CaGaBrCl3 [No. 1] was studied in ML-r2SCAN+rVV10, where its phonon free energy F_ph(298 K) equals -38 meV per atom.
Cs3Gd3Zn2Cd7Te13Se2 [No. 2] was studied in ML-r2SCAN+rVV10, where its phonon free energy F_ph(298 K) equals -71 meV per atom.
Within ML-DFT (r2SCAN), Pb(OH)I [No. 115] is found to have a phonon free energy F_ph(298 K) of 30 meV per atom.
Within ML-DFT (r2SCAN), YCuMgO3 [P21/m] is found to have a phonon free energy F_ph(298 K) of 31 meV per atom.